Properties predicted by machine learning for possibly hypothetical materials (not simulated directly):

| Crystal | Symmetry | Theory | Estimated band gap [eV] |
|---|---|---|---|
| Pd5Au4Al4 | I4/m | ML-DFT (r2SCAN) | 0.0 |
| Os2VAl | P-3m1 | ML-DFT (r2SCAN) | 0.0 |
| ScY2Ir | P4/mmm | ML-DFT (r2SCAN) | 0.0 |
| YAu4Sn | P21/m | ML-DFT (r2SCAN) | 0.0 |
| KNb3O8 | Cmcm | ML-DFT (r2SCAN) | 3.1 |
| Ti6In2O | C2/m | ML-DFT (r2SCAN) | 0.0 |
| Na2Mn5F12 | Cmm2 | ML-r2SCAN+U | 3.4 |
| Sr3Mg4Hf4 | Immm | ML-DFT (r2SCAN) | 0.0 |
| CaScGa2 | Amm2 | ML-DFT (r2SCAN) | 0.0 |
| La9Sc2Ge6Os2Pd3 | C2/m | ML-DFT (r2SCAN) | 0.0 |
| RbMg7Zn2Ag2 | I422 | ML-DFT (r2SCAN) | 0.0 |
| LiCuTlF6 | P42nm | ML-DFT (r2SCAN) | 1.0 |